amorphous Si13Te32S55 / ML-r2SCAN+rVV10 (remark: a learned potential made the glass) / tensile modulus: 15.1 GPa
27.4P₂O₅-45.9HfO₂-21.7SiO₂-5.1SrO glass (mol%) / ML-r2SCAN+rVV10 (remark: a learned potential made the glass) / tensile modulus: 69 GPa
amorphous Si18Se11Te71 / ML-r2SCAN+rVV10 (remark: a learned potential made the glass) / tensile modulus: 16.2 GPa
amorphous Sb10Ge12Se78 / ML-r2SCAN+rVV10 (remark: a learned potential made the glass) / tensile modulus: 14.2 GPa
54Lu₂O₃-46Y₂O₃ glass (mol%) / ML-r2SCAN+rVV10 (remark: a learned potential made the glass) / tensile modulus: 114 GPa
Si₀.₆₇Ti₀.₂₇Al₀.₀₆O₀.₂₅₁N₁.₁₄₆ glass / ML-r2SCAN+rVV10 (remark: a learned potential made the glass) / tensile modulus: 194 GPa
Mo₅₄Si₄₆ glass / ML-DFT (r2SCAN) (remark: a learned potential made the glass; the modulus is about 15% above a fully relaxed glass's) / tensile modulus: 204 GPa
amorphous Lu50Si30Pb20 oxide / ML-r2SCAN+rVV10 (remark: a learned potential made the glass) / tensile modulus: 78 GPa
amorphous Al69La31 oxynitride with 32% N / ML-r2SCAN+rVV10 (remark: a learned potential made the glass) / tensile modulus: 121 GPa
B₀.₆₈W₀.₂₉Si₀.₀₃O₁.₅₉₃N₀.₂₃₈ glass / ML-r2SCAN+rVV10 (remark: a learned potential made the glass) / tensile modulus: 45.6 GPa
amorphous Fe57Co20B6Zr17 / ML-DFT (r2SCAN) (remark: a learned potential made the glass; the modulus is about 15% above a fully relaxed glass's) / tensile modulus: 129 GPa
Si₀.₉B₀.₁O₁.₃₇N₀.₃₈₆ glass / ML-r2SCAN+rVV10 (remark: a learned potential made the glass) / tensile modulus: 92 GPa
Sb₁₆S₁₁Se₇₃ glass / ML-r2SCAN+rVV10 (remark: a learned potential made the glass) / tensile modulus: 14.5 GPa
Y₀.₉₂Sc₀.₀₈O₀.₆N₀.₆ glass / ML-r2SCAN+rVV10 (remark: a learned potential made the glass) / tensile modulus: 104 GPa
Si₀.₆Al₀.₄O₁.₆₄₃N₀.₁₀₅ glass / ML-r2SCAN+rVV10 (remark: a learned potential made the glass) / tensile modulus: 95 GPa
52.1Al₂O₃-16P₂O₅-31.9SiO₂ glass (mol%) / ML-r2SCAN+rVV10 (remark: a learned potential made the glass) / tensile modulus: 98 GPa
amorphous Ti68Ga32 oxide / ML-r2SCAN+rVV10 (remark: a learned potential made the glass) / tensile modulus: 119 GPa
24.2La₂O₃-28.6HfO₂-26.1SiO₂-21.1PbO glass (mol%) / ML-r2SCAN+rVV10 (remark: a learned potential made the glass) / tensile modulus: 75 GPa
63Al₂O₃-37Sc₂O₃ glass (mol%) / ML-r2SCAN+rVV10 (remark: a learned potential made the glass) / tensile modulus: 143 GPa
As₁₆Ga₁₅Se₅₉Te₁₀ glass / ML-r2SCAN+rVV10 (remark: a learned potential made the glass) / tensile modulus: 19.8 GPa
amorphous Zn66Sn17W10In7 oxide / ML-r2SCAN+rVV10 (remark: a learned potential made the glass) / tensile modulus: 96 GPa
73.9B₂O₃-26.1SiO₂ glass (mol%) / ML-r2SCAN+rVV10 (remark: a learned potential made the glass) / tensile modulus: 31.7 GPa
Sn₆₄C₃₀N₆ glass (2.800 g/cm3) / ML-r2SCAN+rVV10 (remark: a learned potential made the glass) / tensile modulus: 112 GPa
amorphous Al64Ti36 oxide / ML-r2SCAN+rVV10 (remark: a learned potential made the glass) / tensile modulus: 148 GPa
Si₀.₆Al₀.₄O₀.₇₇₂N₀.₆₈₅ glass / ML-r2SCAN+rVV10 (remark: a learned potential made the glass) / tensile modulus: 174 GPa
Si₀.₇₄Al₀.₁₇Te₀.₀₉O₁.₀₁₈N₀.₅₉₈ glass / ML-r2SCAN+rVV10 (remark: a learned potential made the glass) / tensile modulus: 129 GPa
Ge₂₄Ag₇Te₆₉ glass / ML-r2SCAN+rVV10 (remark: a learned potential made the glass) / tensile modulus: 24.7 GPa
75.6HfO₂-11.1Al₂O₃-13.3TiO₂ glass (mol%) / ML-r2SCAN+rVV10 (remark: a learned potential made the glass) / tensile modulus: 149 GPa
81ZnO-19Ta₂O₅ glass (mol%) / ML-r2SCAN+rVV10 (remark: a learned potential made the glass) / tensile modulus: 91 GPa
amorphous Ti89Ba11 oxide / ML-r2SCAN+rVV10 (remark: a learned potential made the glass) / tensile modulus: 107 GPa
Co₅₂Nb₂₃Ta₂₁Fe₄ glass / ML-DFT (r2SCAN) (remark: a learned potential made the glass; the modulus is about 15% above a fully relaxed glass's) / tensile modulus: 150 GPa
amorphous Si87Zr13 oxynitride with 81% N / ML-r2SCAN+rVV10 (remark: a learned potential made the glass) / tensile modulus: 206 GPa